{"formula": "BiNbO4(100) [Pnna]/As2Te3(100) [C2/m] heterojunction", "xc": "ML-r2SCAN+rVV10 with HSE06 band edges", "VBO (film relative to the substrate) [eV]": -2.46}